a-ZrO2/PtV interface; ML-r²SCAN (remark: a learned potential made the glass; this method failed a lab check); effective workfunction Φ_eff 4.3 eV
a-Al2O3/In3Ba interface; ML-r²SCAN (remark: a learned potential made the glass; this method failed a lab check); effective workfunction Φ_eff 3.3 eV
W3Mo on amorphous ZrO2 with 7 O/nm² between them; ML-r²SCAN (remark: a learned potential made the glass; this method failed a lab check); effective workfunction Φ_eff 4.2 eV
a-ZrO2/InW interface; ML-r²SCAN (remark: a learned potential made the glass; this method failed a lab check); effective workfunction Φ_eff 4.0 eV
a-Al2O3/Tl3W interface; ML-r²SCAN (remark: a learned potential made the glass; this method failed a lab check); effective workfunction Φ_eff 3.8 eV
a-HfO2/crystalline HfAlC2 interface; ML-r²SCAN (remark: a learned potential made the glass; this method failed a lab check); effective workfunction Φ_eff 3.6 eV
Cu3Mo on amorphous SiO2; ML-r²SCAN (remark: a learned potential made the glass; this method failed a lab check); effective workfunction Φ_eff 4.0 eV
a-ZrO2/crystalline W3Cu interface; ML-r²SCAN (remark: a learned potential made the glass; this method failed a lab check); effective workfunction Φ_eff 4.0 eV
a-ZrO2/Co3Bi interface; ML-r²SCAN (remark: a learned potential made the glass; this method failed a lab check); effective workfunction Φ_eff 4.4 eV
a-HfSiO4/largely disordered HfNi interface, interfacial oxygen 7 nm⁻²; ML-r²SCAN (remark: a learned potential made the glass; this method failed a lab check); effective workfunction Φ_eff 4.1 eV
Mo3Nb on amorphous HfO2; ML-r²SCAN (remark: a learned potential made the glass; this method failed a lab check); effective workfunction Φ_eff 3.8 eV
a-Al2O3/Au3Al interface; ML-r²SCAN (remark: a learned potential made the glass; this method failed a lab check); effective workfunction Φ_eff 4.4 eV
a-HfO2/Y3Au interface; ML-r²SCAN (remark: a learned potential made the glass; this method failed a lab check); effective workfunction Φ_eff 3.3 eV
a-SiO2/Ag3Sc interface; ML-r²SCAN (remark: a learned potential made the glass; this method failed a lab check); effective workfunction Φ_eff 3.7 eV
a-HfSiO4/Ir3W interface, interfacial oxygen 2 nm⁻²; ML-r²SCAN (remark: a learned potential made the glass; this method failed a lab check); effective workfunction Φ_eff 5.1 eV
MgZr on amorphous Al2O3; ML-r²SCAN (remark: a learned potential made the glass; this method failed a lab check); effective workfunction Φ_eff 3.4 eV
a-Al2O3/CaTc interface; ML-r²SCAN (remark: a learned potential made the glass; this method failed a lab check); effective workfunction Φ_eff 3.3 eV
crystalline Ti3MoN4 on amorphous HfO2 with 4.5 O/nm² between them; ML-r²SCAN (remark: a learned potential made the glass; this method failed a lab check); effective workfunction Φ_eff 5.1 eV
a-HfO2/Ba3Co interface, interfacial oxygen 7 nm⁻²; ML-r²SCAN (remark: a learned potential made the glass; this method failed a lab check); effective workfunction Φ_eff 3.4 eV
a-SiO2/Au3Ti interface; ML-r²SCAN (remark: a learned potential made the glass; this method failed a lab check); effective workfunction Φ_eff 4.3 eV
largely disordered Sr3Al on amorphous ZrO2; ML-r²SCAN (remark: a learned potential made the glass; this method failed a lab check); effective workfunction Φ_eff 3.5 eV
a-HfO2/AlAg interface; ML-r²SCAN (remark: a learned potential made the glass; this method failed a lab check); effective workfunction Φ_eff 3.5 eV
a-ZrO2/crystalline W3ZrN4 interface, interfacial oxygen 7 nm⁻²; ML-r²SCAN (remark: a learned potential made the glass; this method failed a lab check); effective workfunction Φ_eff 4.7 eV
a-Al2O3/crystalline AlTa interface, interfacial oxygen 7 nm⁻²; ML-r²SCAN (remark: a learned potential made the glass; this method failed a lab check); effective workfunction Φ_eff 3.8 eV